Ti4V2Ga3 (131) (C2/m, monoclinic) by ML-DFT (r2SCAN) => work function 4.36 eV
platinum (Pt), dilute Mo solute by ML-DFT (r2SCAN) => heat of solution from its element -1.81 eV
junction between Zn0.1875Mg0.8125S0.0625Se0.9375 and Al0.25In0.75P0.4375Sb0.5625 on a (001) GaAs substrate by ML-HSE06 with spin–orbit coupling (remark: this method failed a lab check) => hole barrier from the first layer into the second -2.25 eV
InGa3P4 (P-43m), Zn on In's site by an ML model of the study of a defect (r2SCAN, against HSE06's band edges) (remark: further charges may be stable) => defect's formation energy in mid-gap, under the growth that favours it -0.19 eV
a-SiO2/a-HfO2 heterostructure with a ternary oxide interlayer of 75 cation% Pr and 25 cation% Lu by ML-DFT (r2SCAN) (remark: a learned potential made the glass; this method failed a lab check; the HfO2 is largely crystalline) => threshold shift -0.523 V
Sn4H16N2O8S2Mn (C2/m, monoclinic) by ML-r2SCAN+rVV10 => bulk modulus 23.2 GPa
junction between AlAs and InxAl1−xAs (x = 0.25) on a (110) InP substrate by ML-HSE06 with spin–orbit coupling (remark: this method failed a lab check) => hole barrier from the first layer into the second -0.08 eV
amorphous SiZrAlOx (Si:Zr:Al = 69:28:3) by ML-r2SCAN+rVV10 (remark: a learned potential made the glass) => Young's modulus 71 GPa